Surrogate-model predictions

crystal & functional & remark & work of separation [J/m²] \\
\hline
hexagonal Hf2S(0001) covered by cubic RuAl(100) & ML-estimated r2SCAN+rVV10 & - & 6.29 \\
tetragonal Fe2B(001) covered by orthorhombic Ni2Ge(001) & ML-estimated r2SCAN+rVV10 & - & 4.36 \\
rock-salt ThP(100) covered by tetragonal Ta2Se(001) & ML-estimated r2SCAN+rVV10 & - & 0.71 \\
cubic BaS(100) covered by L12 NbRh3(111) & ML-estimated r2SCAN+rVV10 & this method failed a lab check: work of separation & 1.41 \\
monoclinic LaTaO4(001) covered by cubic TbNiSb(110) & ML-estimated r2SCAN+rVV10 & - & 1.13 \\
tetragonal Ba2TiSi2O8(100) covered by orthorhombic SrCaSn(001) & ML-estimated r2SCAN+rVV10 & - & 1.75 \\
Pnma SrRuO3(010) on Pm-3m BaMoO3(110) & ML-estimated r2SCAN+rVV10 & - & 1.45 \\
Pd(111)/OsO2(101) & ML-estimated r2SCAN+rVV10 & this method has passed no lab check, and failed one on pairs that react & 2.22 \\
rhombohedral PdCoO2(0001) covered by L12 ScRh3(110) & ML-estimated r2SCAN+rVV10 & - & 4.28 \\
rhombohedral RbYS2(0001) covered by rhombohedral KNdS2(0001) & ML-estimated r2SCAN+rVV10 & - & 1.21 \\
cubic RhSi(110) covered by tetragonal Zr5Te4(110) & ML-estimated r2SCAN+rVV10 & - & 1.27 \\
Mo(110)/Sc-terminated ScB2(11−21) & ML-estimated r2SCAN+rVV10 & this method has passed no lab check, and failed one on pairs that react & 2.81 \\
Pnma Co2Si(001) on Fm-3m KF(100) & ML-estimated r2SCAN+rVV10 & this method failed a lab check: work of separation & 0.49 \\
F-43m InSb(110) on Pnnm InS(100) & ML-estimated r2SCAN+rVV10 & - & 0.33 \\
tetragonal Ta2Si(101) covered by orthorhombic Ni3B(001) & ML-estimated r2SCAN+rVV10 & - & 4.93 \\
cubic HfW2(110) covered by cubic TiW(110) [bcc (110)] & ML-estimated r2SCAN+rVV10 & - & 4.96 \\
tetragonal Y2BiO2(001) covered by cubic YP(100) & ML-estimated r2SCAN+rVV10 & - & 1.77 \\
Pt(111)/LiTaO3(10−10) & ML-estimated r2SCAN+rVV10 & this method failed a lab check: a work of adhesion's change between two substrates & 1.17 \\
δ-NbN(100) covered by hcp Er(0001) & ML-estimated r2SCAN+rVV10 & - & 3 \\
orthorhombic PtF4(110) covered by monoclinic TaSb2(001) & ML-estimated r2SCAN+rVV10 & this method failed a lab check: work of separation & 4.32 \\
anti-ThCr2Si2-type Gd2BiO2(001) covered by tetragonal Zr2Ni(110) & ML-estimated r2SCAN+rVV10 & - & 2.97 \\
rock-salt NaH(100) covered by tetragonal Mo5Si3(100) & ML-estimated r2SCAN+rVV10 & this method failed a lab check: work of separation & 1.39 \\
bcc Na(100) covered by tetragonal Hf2Si(101) & ML-estimated r2SCAN+rVV10 & - & 1.03 \\
tetragonal MnGa(001) covered by orthorhombic IrSi(011) & ML-estimated r2SCAN+rVV10 & - & 3.55 \\
tetragonal PdS(110) covered by rhombohedral As(0001) & ML-estimated r2SCAN+rVV10 & this method failed a lab check: work of separation & 0.47 \\
Pd(001)/Ca-terminated CaZrO3(010) & ML-estimated r2SCAN+rVV10 & this method failed a lab check: a work of adhesion's change between two substrates & 1.34 \\
In(101) on Ta-ended Ta2AlC(0001) (211 MAX structure) & ML-estimated r2SCAN+rVV10 & this method has passed no lab check, and failed one on pairs that react & 3.12 \\
C2/c Cu6Sn5(100) on P63/mmc Cd(10-11) & ML-estimated r2SCAN+rVV10 & - & 1.53 \\
fcc Pd(110) covered by anti-ThCr2Si2-type La2BiO2(101) & ML-estimated r2SCAN+rVV10 & - & 2.74 \\
cubic BaNbO3(100) covered by hexagonal Cd(0001) & ML-estimated r2SCAN+rVV10 & - & 0.97 \\
L12 HfIr3(110) covered by orthorhombic ZrGe2(010) & ML-estimated r2SCAN+rVV10 & - & 5.18 \\
Pnma Ir2Si(001) on Pnma YF3(010) & ML-estimated r2SCAN+rVV10 & this method failed a lab check: work of separation & 0.42 \\